Rough figures, taken from calculations and perturbed at random

α-CaF2, vacant Ca site next to a Ca vacancy; approximate HSE06 (remark: the host may rearrange around v_Ca–v_Ca(-1); the host may rearrange around v_Ca–v_Ca(-2)); transition level below conduction band (-1/-2): 7.52 eV
β-Ga2O3, substitutional F on the O site and a single Ga vacancy on neighbouring sites; approximate HSE06; energy of the +1/0 transition below the conduction band bottom: 3.08 eV
periclase (MgO), nearest-neighbour pair of a single Ti atom replacing Mg and a vacancy on the O sublattice; approximate HSE06; transition level below conduction band (+2/+1): 2.81 eV
rutile SnO2, Nb_Sn substitution next to the Sn vacancy; approximate HSE06 (remark: Nb_Sn–v_Sn can rearrange into a lower defect); E_C − ε(-2/-3): 0.6 eV
monoclinic HfO2, 1NN complex of a single Si atom replacing Hf with the Ti-on-Hf substitution; approximate HSE06 (remark: the host may rearrange around Si_Hf–Ti_Hf(+2)); energy of the +2/+1 transition below the conduction band bottom: 4.87 eV
hexagonal La2O3, hydrogen atom at an interstitial site paired with an O_i interstitial; approximate HSE06 (remark: the host may rearrange around H_i–O_i(-3); H_i–O_i(-3) may not be converged); transition level below conduction band (-1/-3): 1.7 eV
ZnTe [F-43m], N_Te-V_Zn complex; approximate HSE06 (remark: N_Te–v_Zn can rearrange into a lower defect); 0/-1 transition level relative to the CBM (downward): 1.7 eV